Rough figures, taken from calculations and perturbed at random

Formula	System	Theory	Remark	Ε(+2/+1) referenced to the valence band edge [eV]
cuprite Cu2O	Mg on Cu's site next to Zn on Cu's site	approximate HSE06	the host may rearrange around Mg_Cu–Zn_Cu(+1)	0.99